Machine-learning estimates, not calculations

At the surrogate r²SCAN+rVV10 level, a film of Re(0001) on YB12(111) shows a work of interfacial separation of 6.26 J/m2.